Estimated by a model fitted to DFT

Compound, Space group, System, Functional, Remark, Result
baddeleyite (ZrO2), -, H_i–Lu_Zr, ML-HSE06, -, binding energy Eb for Fermi level at the host's own trapped hole's level (energy cost of separating the pair) 0.06 eV
zinc-blende GaAs, "F-43m, No. 216", Lu_Ga–Cu_Ga, surrogate HSE06, shallow levels aren't counted, (−1/0) defect level above the top of the valence band 0.21 eV
wurtzite GaN, P63mc, Ge on Ga's site next to Ta on Ga's site, estimated HSE06, shallow levels aren't counted, (+2/+3) defect level above the top of the valence band 2.04 eV
HfZrO4, Pc, "vacancy of Hf next to interstitial O, an ordered alloy", ML-HSE06, -, binding energy Eb for Fermi level in the middle of the gap (energy cost of separating the pair) 0.33 eV
monoclinic HfO2, P21/c, Ti on Hf's site next to W on Hf's site, ML-predicted HSE06, -, binding energy Eb for neutral defects (energy cost of separating the pair) 0.12 eV
4H-SiC, -, Li_i–B_C, ML-HSE06, shallow levels aren't counted, (0/+1) defect level above the top of the valence band 0.2 eV
bulk 2H-WS2, -, "Pd interstitial migration, net charge 0", estimated HSE06, -, migration barrier 0.98 eV
c-Si, -, Pd_Si–As_Si, ML-HSE06, -, binding energy Eb for (As_Si-Pd_Si)′ formed from As_Si^{•} + Pd_Si′ + e⁻ (energy cost of separating the pair) 0.89 eV